Output of a DFT surrogate for known or invented materials (not first-principles results):

| formula | space group | system | theory | energy to exchange two nearby atoms [eV] |
|---|---|---|---|---|
| monoclinic GaGd₂O₆ | C2/c, #15 | Gd–Ga exchange defect, charge: 0 | ML-r2SCAN | 2.36 |
| monoclinic GaIO₄ | P2₁/c, #14 | Ga–I exchange defect, charge: 0 | ML-r2SCAN | 2.28 |
| orthorhombic Al₄RhSr | Pmma, #51 | Al–Rh exchange defect, charge: 0 | ML-r2SCAN | 1.83 |
| double perovskite NbAlSr₂O₆ | - | Al–Nb exchange defect, charge: 0 | ML-r2SCAN | 1.05 |
| orthorhombic Al₅MgSr₂ | Cmcm, #63 | Mg–Al exchange defect, charge: 0 | ML-r2SCAN | 0.19 |
| cubic NbTi₃C₄ | Pm-3m, #221 | Nb–Ti exchange defect, charge: 0 | ML-r2SCAN | 0.02 |
| cubic GaTi₃N | Pm-3m, #221 | Ga–Ti exchange defect, charge: 0 | ML-r2SCAN | 2.55 |
| AgCo | Pmma | Ag and Co on each other's sites, charge: 0 | ML-r2SCAN | 0.07 |
| orthorhombic GeTi₁₅ | Cmmm, #65 | Ti–Ge exchange defect, charge: 0 | ML-r2SCAN | 0.55 |
| monoclinic Ca₄Al₂Ge₄IrPd₃ | C2/m, #12 | Ge–Pd exchange defect, charge: 0 | ML-r2SCAN | 0.63 |
| triclinic C₃H₆N₁₄O₂ | P-1, #2 | C–N exchange defect, charge: 0 | ML-r2SCAN | 0.56 |
| rhombohedral Zn₂Au₄CuMg | R-3m, #166 | Mg–Au exchange defect, charge: 0 | ML-r2SCAN | 0.40 |